Neural-network predictions for possibly hypothetical materials.

Q: What does ML-r2SCAN with HSE06 band edges give for YGa on AlSb(001) (remark: this method failed a lab check)?
A: The electron barrier is 0.70 eV.